compound, symmetry, theory, conduction-band effective mass along c [mₑ]
MoMn2Ta3Mg3O15, P-3m1, ML-r2SCAN+U, 6.6